In place of calculations or measurements, all entries below give a machine-learned model's estimate of what the named method would yield. Some random noise has been added.

In ML-HSE06, the pair binding energy (> 0 is attractive) for neutral defects associated with the $\mathrm{Hf_{i}}$–$\mathrm{Fe_{Si}}$ center in zinc blende SiGe (alloy with ordered site occupancy) is about 2.3 eV.
Based on ML-HSE06, the sequential binding energy (energy with which the preformed neutral cluster holds one further neutral interstitial) for the O_i defect added to a complex of one vacancy and three Ge on adjoining lattice sites in diamond cubic silicon (Fd-3m) is estimated at 1.9 eV.
Within the ML-HSE06 approximation, the pair binding energy for neutral pair from neutral constituents (positive if bound) for a Cu–Sc defect pair (Cuᵢ–Scᵢ) in diamond cubic elemental silicon takes the value 0.87 eV.
Within ML-HSE06, the binding energy (positive if they attract) (between neutral defects) for the (C_i + Sb_Si) complex in zinc blende SiGe (atomically ordered alloy) comes to about 0.9 eV.
Next is the In(Ge)–Wᵢ pair in diamond-cubic germanium, where ML-HSE06 puts the binding energy of the complex (neutral defects, positive means attraction) at 1.32 eV.
With ML-HSE06, the binding energy (positive if they attract) (between neutral defects) for a Ga–B defect pair (Ga_Si–B_Ge) in zinc-blende SiGe (ordered arrangement of the alloy atoms) is 0.24 eV.
We consider a pair made of a substitutional Si atom and a substitutional Bi atom in α-germanium, for which the ML-HSE06 association energy (positive means attraction) for neutral pair from neutral constituents is about 0.3 eV.
Using ML-HSE06, we find that the pair binding energy for neutral defects (energy cost of separating the pair) for the Ta-Ba pair (Ta$_{Si}$–Ba$_{Ge}$) in zincblende Si$_{0.5}$Ge$_{0.5}$ (an ordered alloy) is 3.3 eV.
We report the ML-HSE06 interstitial trapping energy (energy before capture minus energy after, neutral charge states throughout) for the Pd_i defect held at a vacancy with four Sb on neighbouring lattice sites in diamond-cubic germanium (Fd-3m, #227) as 1.3 eV.
In the ML-HSE06 description of a cluster of two Ge substituted next to a vacancy in diamond cubic Si (Fd-3m) with Zn at an interstitial site attached (remark: all defects neutral), the incremental interstitial binding energy is about 5.2 eV.
Turning to a pair made of substitutional Sn on the Ge site and a B interstitial defect in zinc-blende Si<sub>0.5</sub>Ge<sub>0.5</sub> (an ordered alloy), the ML-HSE06 E<sub>bind</sub> (isolated defects minus complex) for neutral pair from neutral constituents amounts to 0.16 eV.
The short answer is that the ML-HSE06 association energy for neutral pair from neutral constituents (> 0 is attractive) for the Ag–Ti complex (Ag(Ge)–Ti(Ge)) in diamond-cubic germanium (Fd-3m) is about 0.79 eV.
For reference, the ML-HSE06 stepwise interstitial binding energy for diamond cubic Si (Fd-3m) containing one S atom in an interstitial position attached to a dopant-vacancy complex of composition NV (remark: all defects neutral) is 5.4 eV.
According to ML-HSE06, the total binding energy (energy released on assembling the neutral cluster from isolated neutral defects) for the vacancy-dopant cluster SnInV in diamond-cubic Ge (Fd-3m) equals about 1.67 eV.
The ML-HSE06 data give the pair binding energy (> 0 is attractive) for neutral defects for the C(i)-W(Si) associate in zinc blende Si0.5Ge0.5 (chemically ordered alloy) as 2.72 eV.
